ML-r2SCAN meta-GGA predicts that a stack with a mixed oxide of gallium (50%) and radium (50%) between amorphous SiO₂ and amorphous HfO₂ at a coverage of 3.6×10¹⁴ cations/cm² (remark: a learned potential made the glass; this method failed a lab check; the HfO2 is largely crystalline) has a threshold voltage shift ΔVth of -0.662 V.

ML-r2SCAN meta-GGA gives amorphous SiO2/HfO2 with an oxide layer of 50% Ba and 50% Tm (remark: a learned potential made the glass; this method failed a lab check; the HfO2 is largely crystalline) a threshold voltage shift ΔVth of -0.888 V.

ML-r2SCAN meta-GGA predicts that the amorphous SiO₂/HfO₂ interface modified by an oxide layer of 75 at.% Mg and 25 at.% Tc on a cation basis (remark: a learned potential made the glass; this method failed a lab check; the HfO2 is largely crystalline) has a threshold voltage shift ΔVth of -0.326 V.

ML-r2SCAN meta-GGA gives the amorphous SiO₂/HfO₂ interface modified by an oxide layer of 75 at.% Ra and 25 at.% Cs on a cation basis (remark: a learned potential made the glass; this method failed a lab check; the HfO2 is largely crystalline) a threshold voltage shift ΔVth of -1.472 V.

ML-r2SCAN meta-GGA gives amorphous SiO2/HfO2 with an oxide layer of 75% Ta and 25% B (remark: a learned potential made the glass; this method failed a lab check; the HfO2 is largely crystalline) a threshold voltage shift ΔVth of -0.211 V.

ML-r2SCAN meta-GGA gives a stack with a mixed oxide of lanthanum (50%) and strontium (50%) between amorphous SiO₂ and amorphous HfO₂ at a coverage of 10.9×10¹⁴ cations/cm² (remark: a learned potential made the glass; this method failed a lab check; the HfO2 is largely crystalline) a threshold voltage shift ΔVth of -0.957 V.

ML-r2SCAN meta-GGA predicts that the amorphous SiO₂/HfO₂ interface modified by an oxide layer of 50 at.% V and 50 at.% Sn on a cation basis (remark: a learned potential made the glass; this method failed a lab check; the HfO2 is largely crystalline) has a threshold voltage shift ΔVth of -0.136 V.

ML-r2SCAN meta-GGA gives the amorphous SiO₂/HfO₂ interface modified by an oxide layer of 50 at.% Ca and 50 at.% Yb on a cation basis (remark: a learned potential made the glass; this method failed a lab check; the HfO2 is largely crystalline) a threshold voltage shift ΔVth of -0.602 V.

ML-r2SCAN meta-GGA gives the amorphous SiO₂/HfO₂ interface modified by an oxide layer of 50 at.% In and 50 at.% Be on a cation basis (remark: a learned potential made the glass; this method failed a lab check; the HfO2 is largely crystalline) a threshold voltage shift ΔVth of -0.039 V.

ML-r2SCAN meta-GGA gives amorphous SiO2/HfO2 with an oxide layer of 50% Ag and 50% Li (remark: a learned potential made the glass; this method failed a lab check; the HfO2 is largely crystalline) a threshold voltage shift ΔVth of -1.018 V.

ML-r2SCAN meta-GGA gives amorphous SiO2/HfO2 with an oxide layer of 75% Zr and 25% W (remark: a learned potential made the glass; this method failed a lab check; the HfO2 is largely crystalline) a threshold voltage shift ΔVth of -0.124 V.

ML-r2SCAN meta-GGA predicts that the amorphous SiO₂/HfO₂ interface modified by an oxide layer of 75 at.% B and 25 at.% Eu on a cation basis (remark: a learned potential made the glass; this method failed a lab check; the HfO2 is largely crystalline) has a threshold voltage shift ΔVth of -0.270 V.